## K2CdGeS4 (#121)
ML-r2SCAN+rVV10 shifted to the HSE06 gap results
refractive index at 589 nm (across c): 2.17

## ordered ZnTe0.5S0.5 (#160)
ML-r2SCAN+rVV10 shifted to the HSE06 gap results
refractive index at 589 nm (across c): 2.71

## Ba4GeP4 (#137)
ML-r2SCAN+rVV10 shifted to the HSE06 gap results
refractive index at 589 nm (across c): 3.24

## La4Sc3GaO16 (#174)
ML-r2SCAN shifted to the HSE06 gap results
refractive index at 589 nm (across c): 2.00

## Rb2TiSeO6 (#146)
ML-r2SCAN shifted to the HSE06 gap results
refractive index at 589 nm (across c): 1.95

## Ac3Ga5HfO14 (#150)
ML-r2SCAN shifted to the HSE06 gap results
refractive index at 589 nm (across c): 1.91

## Li2CaTa2O7 (#139)
ML-r2SCAN shifted to the HSE06 gap results
refractive index at 589 nm (across c): 2.03

## Ba4TeP4 (#137)
ML-r2SCAN+rVV10 shifted to the HSE06 gap results
refractive index at 589 nm (across c): 3.28